Properties predicted by machine learning for real and hypothetical materials

O4PoSi in #141 by ML-HSE06 => optical permittivity ε_opt 4.3
HO3Sb in #14 by ML-HSE06 => optical permittivity ε_opt 3.3
Li2NaNbS4 in #2 by ML-r2SCAN => optical permittivity ε_opt 4.8
Ag8Al7GaO32Zn16 in #121 by ML-r2SCAN => ε_elec from r2SCAN 4.2